Surrogate-model predictions

zinc-blende BAs, Zrᵢ diffusion, +2 charge state by ML-r2SCAN meta-GGA => migration barrier 2.52 eV
hcp Ru, Ru-vacancy-assisted migration of Ru-site S by ML-predicted r2SCAN meta-GGA => migration barrier 1.76 eV
GaN in P63mc, Sr migration by the interstitial mechanism, wurtzite, charge +2 by ML-HSE06 hybrid DFT => migration barrier 1.12 eV
4H-SiC, Caᵢ diffusion, +2 charge state by ML-predicted r2SCAN meta-GGA => migration barrier 2.44 eV
bixbyite Sc₂O₃, Sᵢ diffusion, neutral by surrogate r2SCAN meta-GGA => migration barrier 1.34 eV
garnet Y₃Al₅O₁₂, Crᵢ diffusion, +3 charge state by ML-predicted r2SCAN meta-GGA => migration barrier 1.18 eV
cuprite Cu₂O, Sbᵢ diffusion, +3 charge state by ML-predicted r2SCAN meta-GGA => migration barrier 0.84 eV